ML-r2SCAN gives tetragonal BaZnRuO4 (No. 107) a spin polarization of the current of -92 %.
ML-r2SCAN+rVV10 gives trigonal GaAgP2S6 (No. 163) an electron DOS mass m_de of 0.37 m₀.